# Values estimated by a neural network for materials that may not exist

Co(0001) deposited on CaWO4(001) (scheelite structure); ML-r2SCAN+rVV10 with HSE06 band edges; electron barrier: 1.36 eV
CuZn(110) on Sb2O3(100) (valentinite structure); ML-r2SCAN+rVV10 with HSE06 band edges; electron barrier: 1.25 eV
Pt3Sn(111) deposited on BaSO4(001) (baryte structure); ML-r2SCAN+rVV10 with HSE06 band edges; electron barrier: 4.65 eV
Al3Sc(111) deposited on Pb-terminated PbTiO3(100) (tetragonal perovskite structure); ML-r2SCAN+rVV10 with HSE06 band edges; electron barrier: 0.80 eV
Ca(111) deposited on SrHfO3(001) (orthorhombic perovskite structure); ML-r2SCAN+rVV10 with HSE06 band edges; electron barrier: 0.82 eV
RuAl(110) deposited on Li3PO4(010) (lithiophosphate structure); ML-r2SCAN+rVV10 with HSE06 band edges; electron barrier: 4.10 eV
Re(0001) deposited on LaPO4(010) (monazite structure); ML-r2SCAN+rVV10 with HSE06 band edges; electron barrier: 3.40 eV
RuAl(110) on Y2O3(110) (bixbyite structure); ML-r2SCAN+rVV10 with HSE06 band edges; electron barrier: 2.31 eV
Ag(001) deposited on LiGaO2(100) (β-NaFeO2 structure); ML-r2SCAN+rVV10 with HSE06 band edges; electron barrier: 2.03 eV
Pt(111) deposited on PbWO4(001) (scheelite structure); ML-r2SCAN+rVV10 with HSE06 band edges; electron barrier: 2.17 eV
Pt(111) deposited on BeO(10−10) (wurtzite structure); ML-r2SCAN+rVV10 with HSE06 band edges; electron barrier: 6.16 eV
CuAu(101) deposited on LiAlO2(100) (γ-LiAlO2 structure); ML-r2SCAN+rVV10 with HSE06 band edges; electron barrier: 2.82 eV